Machine-learning estimates, not calculations

Compound, Method, Remark, Ideal work of separation [J m⁻²]
cubic RbCl(100) grown on cubic LiBr(110), surrogate r2SCAN+rVV10, -, 0.25
TaN(10-11) (P-62m) grown on monoclinic Bi2O3(010), surrogate r2SCAN+rVV10, this method failed a lab check: work of separation, 1.37
NiAl(110) coating on HfSi(210) (FeB structure), surrogate r2SCAN+rVV10, "this method has passed no lab check, and failed one on pairs that react", 2.89
Fm-3m Co2FeAl(110) on P21/m Ta2Se3(10-1), surrogate r2SCAN+rVV10, -, 1.44
orthorhombic Co2Si(100) grown on hexagonal WB2(0001), surrogate r2SCAN+rVV10, -, 5.57
P3121 BeF2(10-10) on Pnma Sr3GeO(100), surrogate r2SCAN+rVV10, -, 1.12
trigonal PtSe2(0001) grown on cubic LaPt2(110), surrogate r2SCAN+rVV10, -, 1.4
Ta(110) coating on TaN-terminated TaN(11−21) (ε-TaN structure), surrogate r2SCAN+rVV10, "this method has passed no lab check, and failed one on pairs that react", 4.29
trigonal ZrTe2(0001) grown on cubic HoRh(111), surrogate r2SCAN+rVV10, -, 1.59
Sn(100) coating on CaWO4(001) (scheelite structure), surrogate r2SCAN+rVV10, this method failed a lab check: a work of adhesion's change between two substrates, 0.32
orthorhombic LiC(101) grown on monoclinic NdCuS2(001), surrogate r2SCAN+rVV10, -, 0.49
Mg(0001) coating on SiC(110) (zinc blende structure), surrogate r2SCAN+rVV10, this method failed its lab check, 2.2
hexagonal TaB2(10-12) grown on monoclinic YTaO4(11-1), surrogate r2SCAN+rVV10, this method failed a lab check: work of separation, 1.85
Pnma FeB(110) on Fm-3m Pd(110), surrogate r2SCAN+rVV10, -, 3.85
Cmcm SrSn(111) on Fd-3m LaRh2(110), surrogate r2SCAN+rVV10, -, 2.09
R-3m BaTiF6(10-10) on Fd-3m MgSc2S4(100), surrogate r2SCAN+rVV10, -, 0.74